At the ML-r2SCAN+rVV10 level, YSbAs2 (Pm) shows a highest plasma frequency of 1.13 eV.
According to ML-DFT (r2SCAN), MgMn2OsP (P4/mmm) has a highest plasma frequency of 3.08 eV.
At the ML-DFT (r2SCAN) level, Sc₁₀V₂In₅Cu₃ (P3m1) shows a highest plasma frequency of 1.73 eV.
At the ML-DFT (r2SCAN) level, Ba₂AlGe₂ (C2/m) shows a highest plasma frequency of 2.71 eV.